# Predictions of a model fitted to DFT for materials that may not exist (not first-principles results)

Calculations on Ti6Al2Ga5C6 (Cmcm) with ML-DFT (r2SCAN) yield a phonon-limited resistivity at 300 K of 31.1 μΩ cm.

Calculations on the yttrium tin boride YSn₃B₈ (P6₃/mmc, No. 194) with ML-DFT (r2SCAN) yield a phonon-limited resistivity at 300 K of 9.5 μΩ cm.

Calculations on the hafnium oxide Hf₃O (P6₃22, No. 182) with ML-DFT (r2SCAN) yield a phonon-limited resistivity at 300 K of 65 μΩ cm.

With ML-DFT (r2SCAN), we obtain for YCo2Sn2 (P4/nmm) a phonon-limited resistivity at 300 K of 66 μΩ cm.

Calculations on the Ca-Zr-Fe compound CaZr₂Fe₂ (I4/mmm, No. 139) with ML-DFT (r2SCAN) yield a phonon-limited resistivity at 300 K of 46.0 μΩ cm.

Calculations on the La-Rh-In compound La₂Rh₂In (P4/mbm, No. 127) with ML-DFT (r2SCAN) yield a phonon-limited resistivity at 300 K of 115 μΩ cm.

With ML-PBEsol with spin–orbit coupling, we obtain for Hf3Sn (Pm-3m) a phonon-limited resistivity at 300 K of 57 μΩ cm.

With ML-DFT (r2SCAN), we obtain for the Y-Mg-In-Pt compound Y₂Mg₄In₉Pt₆ (R3m, No. 160) a phonon-limited resistivity at 300 K of 26.4 μΩ cm.

Calculations on the barium rhodium silicide BaRh₂Si₂ (I4/mmm, No. 139) with ML-DFT (r2SCAN) yield a phonon-limited resistivity at 300 K of 18.8 μΩ cm.

Calculations on Nb6BiSb (F4132) with ML-DFT-PBEsol yield a phonon-limited resistivity at 300 K of 78 μΩ cm.

With ML-DFT (r2SCAN), we obtain for Ti4C3N (R-3m) a phonon-limited resistivity at 300 K of 14.4 μΩ cm.

Calculations on the Zn-Cu-Ag-Au compound Zn₃Cu₉Ag₁₃Au₃ (Amm2, No. 38) with ML-DFT-PBEsol yield a phonon-limited resistivity at 300 K of 4.04 μΩ cm.